Estimates, from a fitted model

For each compound: ML-estimated fundamental gap [eV]; ML-estimated Debye temperature [K]; ML-estimated bulk modulus [GPa]
Li<sub>0.97</sub>K<sub>0.03</sub>Bi<sub>3</sub>Cl<sub>2</sub>O<sub>4</sub> 3.33 217 49.6
BiI<sub>0.74</sub>Br<sub>0.26</sub>O 1.76 152 39.5
HoCr<sub>0.7</sub>Sc<sub>0.3</sub>O<sub>3</sub> 3.14 504 188
Mn7Ga6Sn2S23 1.96 292 48.5
CaLaAgTe<sub>3</sub> 1.59 185 39.0
KBa<sub>4</sub>Bi<sub>2.98</sub>La<sub>0.02</sub>O 0.65 147 28.3
Mg<sub>0.9</sub>Mn<sub>0.1</sub>O 5.26 848 162
Cs<sub>3</sub>Hg<sub>2</sub>Cl<sub>7</sub> 3.74 113 15.5
Cd3S4AsBr (space group P63mc) 2.55 205 36.0
Bi<sub>2</sub>Se<sub>0.28</sub>Te<sub>2.72</sub> 0.20 161 36.6
double perovskite Ca<sub>2</sub>MgTeO<sub>6</sub> 4.28 580 141
KH0.1Cl0.9 7.43 232 18.3
Li<sub>2</sub>PbSnS<sub>4</sub> 1.97 243 41.3
FeO<sub>4</sub>Ru 0.60 559 211
Rb<sub>3</sub>Hf<sub>2</sub>P<sub>5</sub>S<sub>18</sub> (space group Cc) 2.76 201 17.2
Mn<sub>3</sub>O<sub>14</sub>PbSr<sub>4</sub>Ti 2.03 438 139
EuScCu<sub>0.25</sub>Co<sub>0.75</sub>O<sub>3</sub> 1.71 418 132
RbSnIBr<sub>2</sub> 1.85 128 15.2
KNd<sub>2</sub>Ga<sub>3</sub>Se<sub>2</sub>S<sub>6</sub> 2.79 241 37.2
Rb<sub>0.4</sub>K<sub>0.6</sub>PbI<sub>3</sub> 2.07 107 12.9
Ba<sub>2</sub>SrSO<sub>6</sub> 5.26 343 87
K<sub>2</sub>Ba<sub>3</sub>Te<sub>4</sub> (space group P2/c) 2.88 148 21.3
FeCu<sub>0.95</sub>Li<sub>0.05</sub>S<sub>2</sub> 0.52 297 70
Zn<sub>3</sub>Rb<sub>2</sub>Te<sub>4</sub> 2.59 162 23.2
SrZnGe<sub>2</sub>O<sub>6</sub> 4.48 419 97
CsCuF<sub>3</sub> 3.39 228 30.2
Ca<sub>2</sub>Te<sub>3</sub>Sb<sub>2</sub>O<sub>2</sub> 0.99 203 39.1
Sr<sub>4</sub>Bi<sub>3</sub>Se<sub>8</sub>F 0.82 202 46.2
Cr<sub>1.8</sub>B<sub>0.2</sub>O<sub>3</sub> 2.90 696 227
Lu<sub>0.66</sub>Ho<sub>0.34</sub>VO<sub>4</sub> 3.66 409 140
Li<sub>8</sub>Dy<sub>2</sub>Te<sub>3</sub>O<sub>16</sub> 4.26 472 95
Y3Se2NO11 4.19 376 90